Estimates for ideal, clean interfaces

HfN(100) grown on Lu2Si2O7(110); ML-estimated r²SCAN+rVV10 (remark: this method failed a lab check: work of separation); interfacial work of separation: 1.81 J/m^2
Fe3Al(100) grown on Pd13Te3(100); ML-estimated r²SCAN+rVV10; interfacial work of separation: 3.65 J/m^2
Al(110) grown on LaCuO3(11-20); ML-estimated r²SCAN+rVV10; interfacial work of separation: 4.54 J/m^2
NaYS2(10-14) grown on orthorhombic SrZrO3(101); ML-estimated r²SCAN+rVV10; interfacial work of separation: 1.71 J/m^2
TiC(100) grown on Mn2Au(110); ML-estimated r²SCAN+rVV10; interfacial work of separation: 2.31 J/m^2
PtSn(10-10) grown on Sr2TiO4(110); ML-estimated r²SCAN+rVV10 (remark: this method failed a lab check: work of separation); interfacial work of separation: 0.73 J/m^2
TbHg(110) grown on Cu3Au(111); ML-estimated r²SCAN+rVV10; interfacial work of separation: 2.53 J/m^2
CuAu(101) on B-ended MgB2(0001); ML-estimated r²SCAN+rVV10 (remark: this method has passed no lab check, and failed one on pairs that react); interfacial work of separation: 3.16 J/m^2